ML-r2SCAN with HSE06's shift gives a-Ga0.67As0.33 (remark: a learned potential made the glass; this method failed a lab check) a predicted Tauc gap of 0.90 eV. ML-r2SCAN+rVV10 predicts that amorphous W52Ti48 oxide (remark: a learned potential made the glass) has a formation energy of -2.66 eV/atom. ML-r2SCAN predicts that Ba4CaPbSeO10 in Amm2 has a predicted band gap of 1.86 eV. ML-r2SCAN with HSE06 band edges predicts that PdSb on α-Ga2O3(0001) (remark: this method failed a lab check) has an electron barrier of 1.93 eV. ML-r2SCAN gives Fe8BiTe3As3S9 in P-1 a predicted band gap of 0.40 eV. ML-r2SCAN+rVV10 predicts that non-crystalline Hf0.44B0.39Si0.17O1.8 (remark: a learned potential made the glass) has a Young's modulus of 87 GPa. ML-r2SCAN gives CuScTiS4 in Imma a predicted band gap of 0.00 eV. ML-HSE06 with spin–orbit coupling gives an In0.1875Al0.3125Ga0.5As/In0.1875Al0.0625Ga0.75As heterostructure, (001) orientation, at the in-plane lattice constant of In0.375Ga0.625As (remark: this method failed a lab check) a hole barrier from the first layer into the second of -0.14 eV. ML-HSE06 predicts that a Pm dopant on a Sn site in SrSnB2O6 in No. 148 (remark: further charges may be stable; 4f levels left out) has a transition level above valence band (0/-1) of 0.91 eV. ML-r2SCAN gives Au2MgSrSi in No. 44 an energy of formation of -0.59 eV per atom. ML-HSE06 predicts that the (210) face of HgCu2ZnBa2O6 in No. 2 (from the bulk band edges) has an ionization potential of 5.15 eV. ML-r2SCAN+rVV10 gives a neutral Te vacancy in Ga2CuAgTe2Se2 in No. 5 (Te-rich conditions) a defect formation energy of 2.27 eV.